Estimates, from a fitted model

For each compound: ML-estimated linear thermal expansion coefficient [10⁻⁶/K]; ML-estimated volume modulus [GPa]
Ti0.92B0.08 = 9.7, 114
La4 O13 V2 Zn2 = 11.1, 133
Fe2Mn3O6 = 9.4, 147
Be1 Rh2 Zr1 = 8.9, 203
Al4Ti3O12 = 9.1, 183
Al1 C4 Sb1 Zr6 = 8.4, 152
C2 Ge1 Zr3 = 7.5, 177
Co2 Na2 O6 Te1 = 18.8, 94
Ti3Si0.6Ge0.4C2 = 9.3, 173
Ba4As2.47P0.13 = 17.0, 33.0
Cs3 Na1 O8 W2 (P-3m1, No. 164) = 28.9, 27.9
Ag1 Ga1 O4 Si1 = 5.1, 81
Fe1 H6 Ni2 = 17.3, 130
Mg0.51Zn0.49NiGeO4 (Pnma, No. 62) = 9.4, 149
Mn0.8Ni0.2O = 11.9, 153
Cu2.4Ge0.6O4 = 8.0, 107
RbKSi2Pd = 27.9, 24.7
BaV1.9P0.1O6 = 10.3, 54
LaCr0.56Mg0.44O3 = 10.2, 148